cubic HfTiMoCu (F-43m) was studied in ML-DFT (r2SCAN), where its ΔH<sub>f</sub> equals -0.1 eV/atom.